Output of a DFT surrogate for materials that may not exist:

Calculations on monolayer h-BN in contact with ZrN (100) with ML-r²SCAN+rVV10 yield an unrelaxed work of separation W_sep of 0.5 J m-2.
With ML-r²SCAN+rVV10, we obtain for monolayer SnS in contact with Zn (0001) an unrelaxed work of separation W_sep of 0.5 J m-2.
Calculations on monolayer WSi₂N₄ in contact with Rh (111) with ML-r²SCAN+rVV10 yield an unrelaxed work of separation W_sep of 0.5 J m-2.
With ML-r²SCAN+rVV10, we obtain for monolayer HfSe₂ in contact with VTe₂ an unrelaxed work of separation W_sep of 0.3 J m-2.
Calculations on monolayer antimonene on Pd(110) with ML-r²SCAN+rVV10 yield an unrelaxed work of separation W_sep of 3.1 J m-2.
Calculations on monolayer SnO on ZrN(100) with ML-r²SCAN+rVV10 yield an unrelaxed work of separation W_sep of 0.9 J m-2.
With ML-r²SCAN+rVV10, we obtain for monolayer TiS₃ in contact with W (111) an unrelaxed work of separation W_sep of 5.5 J m-2.
With ML-r²SCAN+rVV10, we obtain for monolayer GaSe in contact with PtTe an unrelaxed work of separation W_sep of 0.3 J m-2.
With ML-r²SCAN+rVV10, we obtain for monolayer SnSe₂ in contact with Pb (111) an unrelaxed work of separation W_sep of 0.6 J m-2.
Calculations on monolayer Sb₂Te₃ in contact with TiTe₂ with ML-r²SCAN+rVV10 yield an unrelaxed work of separation W_sep of 0.3 J m-2.
Calculations on monolayer SnO in contact with VTe₂ with ML-r²SCAN+rVV10 yield an unrelaxed work of separation W_sep of 0.2 J m-2.
With ML-r²SCAN+rVV10, we obtain for monolayer arsenene on Sc(0001) an unrelaxed work of separation W_sep of 4.7 J m-2.
With ML-r²SCAN+rVV10, we obtain for monolayer WSSe (S side down) in contact with Rh (111) an unrelaxed work of separation W_sep of 1.4 J m-2.
With ML-r²SCAN+rVV10, we obtain for monolayer Bi₂Te₃ in contact with ZrTe₂ an unrelaxed work of separation W_sep of 0.3 J m-2.
With ML-r²SCAN+rVV10, we obtain for monolayer PtSe2 on Cd(0001) an unrelaxed work of separation W_sep of 0.6 J m-2.
With ML-r²SCAN+rVV10, we obtain for monolayer GeSe on Fe(110) an unrelaxed work of separation W_sep of 3.3 J m-2.
With ML-r²SCAN+rVV10, we obtain for monolayer InSe on Pb(100) an unrelaxed work of separation W_sep of 0.3 J m-2.
Calculations on monolayer GaTe on NbC(100) with ML-r²SCAN+rVV10 yield an unrelaxed work of separation W_sep of 0.5 J m-2.
Calculations on monolayer Bi₂Se₃ in contact with TiTe₂ with ML-r²SCAN+rVV10 yield an unrelaxed work of separation W_sep of 0.3 J m-2.
With ML-r²SCAN+rVV10, we obtain for monolayer MoS₂ in contact with NiSi₂ (111) an unrelaxed work of separation W_sep of 0.4 J m-2.
Calculations on monolayer WSSe (S side down) on NbN(100) with ML-r²SCAN+rVV10 yield an unrelaxed work of separation W_sep of 1.1 J m-2.
With ML-r²SCAN+rVV10, we obtain for monolayer GeSe in contact with AuIn₂ (111) an unrelaxed work of separation W_sep of 0.6 J m-2.
With ML-r²SCAN+rVV10, we obtain for monolayer GeS in contact with Os (0001) an unrelaxed work of separation W_sep of 2.4 J m-2.
With ML-r²SCAN+rVV10, we obtain for monolayer MoS₂ in contact with Ru (101̄0) an unrelaxed work of separation W_sep of 1.8 J m-2.